Surrogate-model predictions for materials that may not exist (not simulated directly).

Sc$_3$N$_2$ [R$\bar{3}$c], neutral missing N atom (v$_{\mathrm{N}}$), N-rich
functional: ML-DFT (r2SCAN)
formation energy: 4.77 eV

NiSi$_2$(111) contact to ML h-BN
functional: ML-r²SCAN+rVV10 with HSE06 band edges
remark: this method failed a lab check
Schottky barrier Φ$_n$: 3.20 eV

Hf$_3$TaAl$_8$ [R3m], neutral missing Hf atom (v$_{\mathrm{Hf}}$), Hf-rich
functional: ML-DFT (r2SCAN)
formation energy: 2.02 eV

crystalline Ir$_3$MoN$_4$/amorphous ZrO$_2$
functional: ML-DFT (r2SCAN)
remark: a learned potential made the glass
unrelaxed W$_{sep}$: 2.20 J/m2